Surrogate-model predictions for possibly hypothetical materials

Q: What does ML-r2SCAN give for SrGaF5 [C2/c] (calculated at 300 K)?
A: The median vg of heat-carrying phonons is 2.61 km s⁻¹.

Q: What does ML-r2SCAN+rVV10 give for CsSnP [P63mc] (at 300 K)?
A: The median vg of heat-carrying phonons is 1.64 km s⁻¹.